Machine-learning estimates, not calculations

surrogate HSE06 predicts that the Ag_Sn substitutional defect directly beside the Ti_Sn substitutional defect in rutile SnO2 has a binding energy (positive if they attract) (Ag_Sn(-2) + Ti_Sn(0) → Ag_Sn–Ti_Sn(-2)) of 0.58 eV.
estimated HSE06 predicts that Nb on the Al site beside Ga substituting for Al in 2H-AlN has a binding energy in the neutral charge state of 0.03 eV.
ML-predicted r2SCAN gives N_i with charge -1 in YOF (space group R-3m) (rhombohedral) a migration energy of 1.4 eV.
ML-predicted r2SCAN gives Ru in interstitial configuration in the +1 charge state in tetragonal ZrO2 a rate-limiting migration barrier of 2.14 eV.